Machine-learning estimates, not calculations

ML-HSE06 predicts that the nearest-neighbour pair of Sb at a site normally held by C and an extra C atom between lattice sites in diamond has a binding energy evaluated at mid-gap of 2.23 eV.
estimated HSE06 gives a N interstitial beside Ba in place of one Hf atom in monoclinic HfO2 in P21/c a binding energy (positive if they attract) (Ba_Hf(-2) + N_i(+2) → Ba_Hf–N_i(0)) of 1.86 eV.
estimated HSE06 predicts that a single O atom replacing Si in the first coordination shell of Ga substituting for Si in 4H-SiC has a binding energy (positive if they attract) (Ga_Si(-1) + O_Si(0) → Ga_Si–O_Si(-1)) of 0.29 eV.
ML-estimated HSE06 gives Ge on Y's site next to interstitial Ni in cubic Y2O3 in Ia-3 a binding energy (positive if they attract) (Ge_Y(-1) + Ni_i(0) → Ge_Y–Ni_i(-1)) of 1.02 eV.
ML-HSE06 gives the nearest-neighbour configuration of Cl at a site normally held by S and one Co atom in an interstitial position in bulk 2H-MoS2 a binding energy in the neutral charge state of 0.29 eV.
ML-predicted HSE06 gives a complex of Nb substituting for Zr and a Cu_i interstitial in monoclinic ZrO2 in P21/c a binding energy for Nb_Zr(+1) + Cu_i(+2) → Nb_Zr–Cu_i(+3) of -0.24 eV.
surrogate HSE06 predicts that the first-neighbour pair formed by Re occupying one Ga site and a single Na atom replacing Ga in ZB GaAs has a reaction energy gain for Na_Ga(-2) + Re_Ga(+1) → Na_Ga–Re_Ga(-1) of 0.7 eV.
ML-HSE06 gives a complex of one Co atom in an interstitial position and one Y atom in place of a host Ge atom at nearest-neighbour separation in tetragonal GeO2 a complex binding energy, Y_Ge(0) + Co_i(+2) → Y_Ge–Co_i(+2) of 1.34 eV.
ML-predicted HSE06 gives Ca on the Ga sublattice paired with a vacant Ga site at nearest-neighbour distance in beta-Ga2O3 a binding energy of the complex formed via Ca_Ga(+1) + v_Ga(+1) → Ca_Ga–v_Ga(+2) of 1.71 eV.
ML-predicted HSE06 gives the Si_B-Zn_B complex in cubic BAs in F-43m a binding energy in the neutral charge state of 2.26 eV.
ML-estimated HSE06 gives interstitial Si next to interstitial vanadium (V, which isn't a vacancy) in diamond cubic Si in Fd-3m a binding energy (positive if they attract) (Fermi level at mid-gap) of 2.08 eV.
ML-predicted HSE06 gives a La_W substitution beside substitutional C on the S sublattice in 2H-WS2 in P63/mmc a binding energy (attraction positive) for C_S(-1) + La_W(-1) → C_S–La_W(-2) of 0.19 eV.
ML-predicted HSE06 predicts that the C_Ge-Te_Ge complex in diamond-cubic Ge has a binding energy of the 0 complex of 0.42 eV.
ML-predicted HSE06 gives Ga in place of one N atom next to the N vacancy in wurtzite AlN a binding energy (positive if they attract) (Ga_N(+3) + v_N(+1) → Ga_N–v_N(+4)) of -0.36 eV.
ML-predicted HSE06 predicts that Hf on In's site next to a vacancy of O in bixbyite In2O3 has a binding energy for E_F pinned at mid-gap of -0.94 eV.
ML-estimated HSE06 gives Ge substituting for Si and the Li-on-Si substitution side by side in α-quartz SiO2 a binding energy (positive if they attract) (Ge_Si(0) + Li_Si(0) → Ge_Si–Li_Si(0)) of 0.57 eV.